Surrogate-model predictions

| crystal | space group | case | functional | result |
|---|---|---|---|---|
| low quartz (silica) | - | P_O–P_O pair | ML-estimated HSE06 | E_bind (isolated defects minus complex) for P_O (q = -1) + P_O (q = 0) -> (P_O-P_O) (q = -1) 1.56 eV |
| alpha-tin monoxide | - | K_Sn–Ge_Sn pair | ML-HSE06 | E_bind (isolated defects minus complex) for Ge_Sn (q = 0) + K_Sn (q = -1) -> (Ge_Sn-K_Sn) (q = -1) 0.15 eV |
| hexagonal boron nitride | - | H_i–F_i pair | ML-estimated HSE06 | E_bind (isolated defects minus complex) for neutral pair from neutral constituents 5.17 eV |
| molybdenite (molybdenum disulfide) | P6_3/mmc | W_Mo–Si_Mo pair | estimated HSE06 | E_bind (isolated defects minus complex) for Si_Mo (q = 0) + W_Mo (q = 0) -> (Si_Mo-W_Mo) (q = 0) -0.17 eV |
| monoclinic gallium oxide | - | Ga_i–As_O pair | estimated HSE06 | E_bind (isolated defects minus complex) for As_O (q = +1) + Ga_i (q = +3) -> (As_O-Ga_i) (q = +4) -0.33 eV |
| α-gallium nitride | - | N_i–Y_Ga pair | surrogate HSE06 | E_bind (isolated defects minus complex) for neutral pair from neutral constituents 0.32 eV |
| α-quartz germanium dioxide | - | Fe_i–Si_O pair | surrogate HSE06 | E_bind (isolated defects minus complex) for Si_O (q = +3) + Fe_i (q = +2) -> (Si_O-Fe_i) (q = +5) -1.04 eV |
| cubic Y2O3 | Ia-3 | interstitial N next to interstitial N | estimated HSE06 | E_bind (isolated defects minus complex) for N_i (q = 0) + N_i (q = 0) -> (N_i-N_i) (q = 0) 1.79 eV |
| monoclinic HfO2 | P21/c | Na on Hf's site next to Sn on Hf's site | ML-HSE06 | E_bind (isolated defects minus complex) for Na_Hf (q = 0) + Sn_Hf (q = 0) -> (Na_Hf-Sn_Hf) (q = 0) 0.31 eV |
| rutile tin dioxide | P4_2/mnm | Cu_i–Sr_Sn pair | surrogate HSE06 | E_bind (isolated defects minus complex) for Fermi energy at the valence band edge 0.59 eV |
| sphalerite (zinc sulfide) | - | C_Zn–Ag_Zn pair | ML-estimated HSE06 | E_bind (isolated defects minus complex) for neutral pair from neutral constituents 1.58 eV |
| rhombohedral LaAlO3 | R-3c | Be on La's site next to Zr on La's site | surrogate HSE06 | E_bind (isolated defects minus complex) for Be_La (q = 0) + Zr_La (q = +1) -> (Be_La-Zr_La) (q = +1) 0.31 eV |
| 4H-silicon carbide | - | In_Si–C_Si pair | estimated HSE06 | E_bind (isolated defects minus complex) for neutral pair from neutral constituents 0.52 eV |
| Si2N2O (disilicon dinitride oxide) | Cmc2_1 | Cl_i–La_Si pair | estimated HSE06 | E_bind (isolated defects minus complex) for La_Si (q = -1) + Cl_i (q = +1) -> (La_Si-Cl_i) (q = 0) 1.92 eV |
| hexagonal La2O3 | P-3m1 | Mg on La's site next to interstitial H | ML-predicted HSE06 | E_bind (isolated defects minus complex) for Mg_La (q = 0) + H_i (q = +1) -> (Mg_La-H_i) (q = +1) 0.54 eV |
| diamond cubic silicon | - | F_i–Cr_i pair | ML-estimated HSE06 | E_bind (isolated defects minus complex) for Fermi energy at the valence band edge -0.07 eV |
| InGaZnO4 | P2/m | La on Zn's site next to interstitial Li, an ordered alloy | ML-estimated HSE06 | E_bind (isolated defects minus complex) for Fermi energy at the valence band edge -0.2 eV |
| 2H-tungsten diselenide | - | Ti_W–O_Se pair | ML-estimated HSE06 | E_bind (isolated defects minus complex) for O_Se (q = 0) + Ti_W (q = -1) -> (O_Se-Ti_W) (q = -1) 0.39 eV |
| HfSiO4 | I41/amd | Y on Hf's site next to a vacancy of Si | ML-estimated HSE06 | E_bind (isolated defects minus complex) for Y_Hf (q = -1) + V_Si (q = 0) -> (Y_Hf-V_Si) (q = -1) 0.29 eV |
| zincblende SiGe | - | Sr_Ge–Mg_Ge pair, modeled as an ordered alloy | ML-HSE06 | E_bind (isolated defects minus complex) for neutral pair from neutral constituents 1.43 eV |
| zincblende zinc telluride | - | P_Te–C_Zn pair | ML-estimated HSE06 | E_bind (isolated defects minus complex) for Fermi energy at mid-gap 0.43 eV |
| CuAu-I ordered InGaAs2 | P-4m2 | Sr on Ga's site next to interstitial N, an ordered alloy | ML-predicted HSE06 | E_bind (isolated defects minus complex) for neutral pair from neutral constituents 0.87 eV |
| fluorite ceria | - | Be_i–V_Ce pair | surrogate HSE06 | E_bind (isolated defects minus complex) for neutral pair from neutral constituents 5.92 eV |
| CaF2 (calcium fluoride) | Fm-3m | Nb_Ca–Al_Ca pair | ML-HSE06 | E_bind (isolated defects minus complex) for Al_Ca (q = 0) + Nb_Ca (q = -1) -> (Al_Ca-Nb_Ca) (q = -1) 1.14 eV |
| MgO | Fm-3m | C on O's site next to N on O's site | estimated HSE06 | E_bind (isolated defects minus complex) for C_O (q = +2) + N_O (q = 0) -> (C_O-N_O) (q = +2) 2.95 eV |
| bromellite (beryllium oxide) | - | Lu_Be–Ba_Be pair | ML-estimated HSE06 | E_bind (isolated defects minus complex) for Ba_Be (q = 0) + Lu_Be (q = +1) -> (Ba_Be-Lu_Be) (q = +1) 0.42 eV |
| α-Al2O3 | R-3c | Fe on Al's site next to interstitial Cr | surrogate HSE06 | E_bind (isolated defects minus complex) for Fe_Al (q = 0) + Cr_i (q = +2) -> (Fe_Al-Cr_i) (q = +2) 0.41 eV |
| cubic Sc2O3 | Ia-3 | Na on Sc's site next to Ti on Sc's site | ML-HSE06 | E_bind (isolated defects minus complex) for Na_Sc (q = -2) + Ti_Sc (q = +1) -> (Na_Sc-Ti_Sc) (q = -1) 0.76 eV |
| C (carbon) | Fd-3m | Sc_C–La_C pair | estimated HSE06 | E_bind (isolated defects minus complex) for neutral pair from neutral constituents 5.32 eV |
| bixbyite In2O3 | Ia-3 | Be on In's site next to interstitial Na | estimated HSE06 | E_bind (isolated defects minus complex) for Be_In (q = -1) + Na_i (q = +1) -> (Be_In-Na_i) (q = 0) 0.95 eV |
| baddeleyite (zirconia) | - | W_Zr–Ba_Zr pair | ML-estimated HSE06 | E_bind (isolated defects minus complex) for neutral pair from neutral constituents 4.46 eV |
| wurtzite ZnO | P63mc | C on Zn's site next to O on Zn's site | ML-HSE06 | E_bind (isolated defects minus complex) for neutral pair from neutral constituents 3.01 eV |